Surrogate-model predictions

We ran estimated HSE06 on As on Si's site next to interstitial Ni in 3C-SiC in F-43m and found that its reaction energy gain for As_Si(+1) + Ni_i(+1) → As_Si–Ni_i(+2) is -0.56 eV.

We ran ML-HSE06 on Li on Hf's site next to N on O's site in baddeleyite-type HfO2 and found that its binding energy of the complex formed via Li_Hf(-1) + N_O(+1) → Li_Hf–N_O(0) is 3.47 eV.